Surrogate-model predictions for possibly hypothetical materials (not first-principles results)

monoclinic tetraarsenic pentasulfide (As₄S₅) (space group P2₁/m), Te dopant on a S site by an ML model of the study of a defect (r2SCAN, against HSE06's band edges) (remark: further charges may be stable) => defect's formation energy in mid-gap, under the growth that favours it 0.28 eV
KLaSn2Te2O12 (space group P312), Ca on K's site, in the growth that favours it most by ML-r2SCAN with HSE06 band edges (remark: further charges may be stable) => formation energy with Fermi level in mid gap 0.06 eV
RbHfF5 (space group Cmce), Sc on Hf's site, in the growth that favours it most by ML-r2SCAN with HSE06 band edges (remark: further charges may be stable) => formation energy with Fermi level in mid gap -0.79 eV
post-titanite CaGe₂O₅, Ru dopant on a Ge site, at the defect's most favorable μ limit by ML-r2SCAN with HSE06 band edges (remark: further charges may be stable) => formation energy with Fermi level in mid gap 0.33 eV
SrRhSbO6 (space group P312), interstitial O by an ML model of the study of a defect (r2SCAN, against HSE06's band edges) (remark: further charges may be stable) => defect's formation energy in mid-gap, under the growth that favours it 2.02 eV
Y6WO12 (space group R-3), Ca on Y's site, in the growth that favours it most by ML-r2SCAN with HSE06 band edges (remark: further charges may be stable) => formation energy with Fermi level in mid gap 0.38 eV
monoclinic BaAcAlS₄ (space group P2₁/m), Sr dopant on an Ac site by an ML model of the study of a defect (r2SCAN+rVV10, against HSE06's band edges, with one trapped carrier's self-interaction removed) (remark: further charges may be stable) => defect's formation energy in mid-gap, under the growth that favours it -0.04 eV
enargite-type copper selenophosphate, interstitial H atom by an ML model of the study of a defect (r2SCAN, against HSE06's band edges) (remark: further charges may be stable) => defect's formation energy in mid-gap, under the growth that favours it 1.68 eV
tetragonal copper zinc silicon sulfide (Cu₂ZnSiS₄) (space group I4̄2m), P dopant on a Si site, at the defect's most favorable μ limit by ML-r2SCAN with HSE06 band edges (remark: further charges may be stable) => formation energy with Fermi level in mid gap 1.75 eV
monoclinic Ba₄AlNbO₈ (space group P2₁/c), Al vacancy, at the defect's most favorable μ limit by ML-r2SCAN with HSE06 band edges (remark: further charges may be stable) => formation energy with Fermi level in mid gap 1.31 eV
tetragonal Cu₆NbVTe₈ (space group P4̄2m), Cr dopant on a Cu site by an ML model of the study of a defect (r2SCAN+rVV10, against HSE06's band edges) (remark: further charges may be stable) => defect's formation energy in mid-gap, under the growth that favours it 1.23 eV
monoclinic NaLiHfO₃ (space group C2/c), Ca dopant on a Na site by an ML model of the study of a defect (r2SCAN, against HSE06's band edges, with one trapped carrier's self-interaction removed) (remark: further charges may be stable) => defect's formation energy in mid-gap, under the growth that favours it -0.95 eV
SeS (space group P42/m), O on S's site, in the growth that favours it most by ML-r2SCAN with HSE06 band edges (remark: further charges may be stable) => formation energy with Fermi level in mid gap 0.78 eV
Cd3HgSe4 (space group Pmn21), Se on Hg's site, in the growth that favours it most by ML-r2SCAN+rVV10 with HSE06 band edges (remark: further charges may be stable) => formation energy with Fermi level in mid gap 1.35 eV
orthorhombic BaAuScSe₂S (space group Cmcm), interstitial H atom, at the defect's most favorable μ limit by ML-r2SCAN+rVV10 with HSE06 band edges (remark: further charges may be stable) => formation energy with Fermi level in mid gap 1.94 eV
triclinic InGa₃O₆ (space group P1̄), N dopant on an O site, at the defect's most favorable μ limit by ML-r2SCAN with HSE06 band edges (remark: further charges may be stable) => formation energy with Fermi level in mid gap 2.78 eV